Machine-learning estimates, not calculations

Compound  Functional  Remark  Result
MgTiO₃ (0001)–Pt (001) interface  ML-predicted r2SCAN+rVV10  this method failed a lab check: a work of adhesion's change between two substrates  work of separation (WoS) 1.05 J/m^2
film of K₂Se₃ (110) [Cmc2₁] on Si (111) [Fd3̄m]  ML-predicted r2SCAN+rVV10  -  work of interfacial separation 1.42 J/m^2
film of Y₅Ge₃ (0001) [P6₃/mcm] on PdCoO₂ (0001) [R3̄m]  ML-predicted r2SCAN+rVV10  -  work of interfacial separation 4.79 J/m^2
film of PdCoO₂ (0001) [R3̄m] on Sr₄As₂O (101) [I4/mmm]  ML-predicted r2SCAN+rVV10  this method failed a lab check: work of separation  work of interfacial separation 2.54 J/m^2